Properties predicted by machine learning for known or invented materials:

ML-DFT (r2SCAN) run on La3Co2Ge4 in C2/m finished: E_f = -0.68 eV per atom
ML-DFT (r2SCAN) run on ZnPd3Ti in C2/m finished: E_f = -0.58 eV per atom
ML-hybrid DFT (HSE06) run on SrSn2O3 in C2/c finished: E_f = -1.80 eV per atom
ML-r2SCAN+U+rVV10 run on Li2CdSiO4 in I-42m finished: E_f = -2.43 eV per atom
ML-DFT (r2SCAN) run on Al3Hf3N in Fd-3m finished: E_f = -0.88 eV per atom
ML-DFT (r2SCAN) run on Pt7Cu6Ca7 in P3_121 finished: E_f = -0.65 eV per atom
ML-r2SCAN+rVV10 run on LaMn2Po2Te2Au in Pbcm finished: E_f = -0.77 eV per atom
ML-DFT (r2SCAN) run on LiSc3In3Cu4Au8 in P-62m finished: E_f = -0.45 eV per atom